Surrogate-model predictions

monoclinic HfO2 in P21/c, no. 14, lutetium-for-hafnium substitution neighboring sodium in an interstitial position by surrogate HSE06 -> E_bind (positive means attraction) for Lu(Hf) (q = 0) + Na(i) (q = +1) -> (Lu(Hf)-Na(i)) (q = +1) 0.13 eV
beta-Ga2O3 in C2/m, no. 12, manganese-for-gallium substitution neighboring a sodium-for-gallium substitution by surrogate HSE06 -> E_bind (positive means attraction) for Mn(Ga) (q = +1) + Na(Ga) (q = +1) -> (Mn(Ga)-Na(Ga)) (q = +2) 0.56 eV
sapphire (Al2O3), barium-for-aluminum substitution neighboring a nitrogen-for-oxygen substitution by ML-estimated HSE06 -> E_bind (positive means attraction) for neutral defects 1.75 eV
diamond cubic Si in Fd-3m, no. 227, substitutional silver neighboring chromium in an interstitial position by ML-HSE06 -> E_bind (positive means attraction) for Ag(Si) (q = -2) + Cr(i) (q = +1) -> (Ag(Si)-Cr(i)) (q = -1) 1.64 eV